Estimates, from a fitted model

Columns: ML-estimated formation enthalpy [eV per atom]; ML-estimated bulk modulus B [GPa]
Sc4Mn4Si2C3: -0.62 140
gold germanide Au10Ge7: 0.02 100
beryllium zinc palladium sulfide BeZn3Pd3S10: -0.62 64
cesium iron copper sulfide Cs0.05FeCu0.95S2: -0.53 66
AuCu2 intermetallic: -0.07 160
Ba2SrF6 (I4/mmm): -4.18 58
magnesium tin oxide MgSnO3: -2.44 160
Al3Cl2GdO5: -3.24 90
HNO3: -0.43 14
FeHO: -1.02 80
beryllium magnesium oxide Be0.1Mg0.9O: -3.11 160
Be2H10Na6O19P6: -1.96 33
BaGa4Pb2SO12: -2.02 73
CuHg3 intermetallic: 0.01 58
Pt2Sc intermetallic: -1.01 200
Rb2PbF6: -2.57 20
Mo1.67Pt0.33 intermetallic: -0.07 290
OsGa intermetallic: -0.13 250
Nd2Al4Cu2Sn2O15: -2.74 150
CoAu intermetallic: 0.10 170
zinc mercury oxide Zn2HgO3: -1.27 100
Hg2Co (P4/mmm): 0.09 75
PClS (No. 122): -0.50 11
nickel cobalt germanide NiCo2Ge: -0.21 200